- SnB4O7 (space group Pmn21), Zn on Sn's site, in the growth that favours it most: ML-r²SCAN with HSE06 band edges (remark: further charges may be stable) energy of formation for net charge 0 with the electron chemical potential at the VBM 1.25 eV
- ZrS2 (space group P-3m1), S-site H (H(S)), in the growth that favours it most: ML-r²SCAN+rVV10 with HSE06 band edges (remark: further charges may be stable) energy of formation for net charge 0 with the electron chemical potential at the VBM 1.58 eV
- CsTaB2O6 (space group Pmn2_1), O-site N (N(O)), in the growth that favours it most: ML-r²SCAN with HSE06 band edges (remark: further charges may be stable) energy of formation for net charge 0 with the electron chemical potential at the VBM 2.59 eV
- Mg2HgZn2Te5 (space group I-4m2), Ni on Mg's site, in the growth that favours it most: ML-r²SCAN+rVV10 with HSE06 band edges (remark: further charges may be stable) energy of formation for net charge 0 with the electron chemical potential at the VBM 0.71 eV
- kesterite Ag2ZnSiS4, Zn-site Li (Li(Zn)), in the growth that favours it most: ML-r²SCAN with HSE06 band edges (remark: further charges may be stable) energy of formation for net charge 0 with the electron chemical potential at the VBM 0.92 eV
- Ba5Po4S (space group Immm), S-site F (F(S)), in the growth that favours it most: ML-r²SCAN+rVV10 with HSE06 band edges (remark: further charges may be stable) energy of formation for net charge 0 with the electron chemical potential at the VBM 0.95 eV
- WTe2 (space group P6_3/mmc), Te-site As (As(Te)), in the growth that favours it most: ML-r²SCAN+rVV10 with HSE06 band edges (remark: further charges may be stable) energy of formation for net charge 0 with the electron chemical potential at the VBM 1.04 eV
- BaGe2As2 (space group P42mc), O on As's site, in the growth that favours it most: ML-r²SCAN+rVV10 with HSE06 band edges (remark: further charges may be stable) energy of formation for net charge 0 with the electron chemical potential at the VBM 2.15 eV
- SrHfN2 (space group R-3m), Se on N's site, in the growth that favours it most: ML-r²SCAN with HSE06 band edges (remark: further charges may be stable) energy of formation for net charge 0 with the electron chemical potential at the VBM 2.72 eV
- CuZn3InS5 (space group P1), Rh on In's site, in the growth that favours it most: ML-r²SCAN with HSE06 band edges (remark: further charges may be stable) energy of formation for net charge 0 with the electron chemical potential at the VBM 1.16 eV
- Sc2OS2 (space group Immm), S-on-O antisite (S(O)), in the growth that favours it most: ML-r²SCAN with HSE06 band edges (remark: further charges may be stable) energy of formation for net charge 0 with the electron chemical potential at the VBM 1.01 eV
- CuNiSbS3 (space group P212121), C on Sb's site, in the growth that favours it most: ML-r²SCAN with HSE06 band edges (remark: further charges may be stable) energy of formation for net charge 0 with the electron chemical potential at the VBM 3.30 eV